In place of calculations or measurements, all entries below give a machine-learned model's estimate of what the named method would yield. Some random noise has been added.

Applied to a Se–Cl defect pair (SeGe–ClGe) in α-germanium, estimated HSE gives the complex binding energy (neutral pair from neutral constituents, isolated defects minus complex) as about 1.83 eV.
We report the estimated HSE binding energy (positive if they attract) (between neutral defects) for the B-Nb pair (B_i–Nb_i) in zinc-blende aluminium arsenide as 2.4 eV.
Note that the estimated HSE binding energy (positive if they attract) (between neutral defects) for a Hf–P defect pair (Hf_Si–P_C) in 4H-SiC is 0.59 eV.
This section concerns Cu (111) in contact with Ta3N5 (011) across an interface containing a sheet density of 1.8e14 C atoms per cm² (remark: not checked against measurements), whose work of separation in estimated r²SCAN is about 1.4 J/m^2.
With the estimated r²SCAN functional, the segregation energy (negative when the best interface site is more stable than a site inside the semiconductor) for the Au_i defect at the plane of contact between Cd (hcp) and Si (111) (remark: an idealized interface) works out to -3.0 eV.
Here the E_b for neutral pair from neutral constituents (energy released on pairing) for the Fe-Zr pair (Fe_i–Zr_Ce) in fluorite cerium dioxide is given by estimated HSE as about 1.6 eV.
Evaluating the dopant segregation energy for N substituting for Si where LaB6 meets Si (111) (remark: an idealized interface) with estimated r²SCAN gives -2.4 eV.
In the estimated r²SCAN description of substitutional Te at the boundary between Si (110) and a film of ZrC (remark: an idealized interface), the interfacial segregation energy (energy at the preferred interface site, taking the semiconductor interior as zero) is -1.7 eV.
For a vacancy with two C and one Sn on neighbouring lattice sites in Si, the estimated HSE total binding energy (energy released on assembling the neutral cluster from isolated neutral defects) is 2.31 eV.
If you need the interfacial segregation energy (energy at the preferred interface site, taking the semiconductor interior as zero) for the Zn interstitial at the boundary between SiGe (001) and a film of Pt2Si (remark: an idealized interface), estimated r²SCAN gives about -1.9 eV.
For a system consisting of the Fe (110)/Co-terminated CoSi (111) interface with P at a dose of 3.0e14 cm^-2 (remark: this method has passed no lab check, and failed one on pairs that react), the estimated r²SCAN+rVV10 interfacial work of separation (both surfaces relaxed, impurity retained by the one that binds it more strongly) is 3.1 J/m^2.
Property: incremental interstitial binding energy; system: diamond cubic silicon (Fd-3m, cubic) containing an extra Cr atom between lattice sites attached to a single InV defect (remark: all defects neutral); estimated HSE value: 2.1 eV.
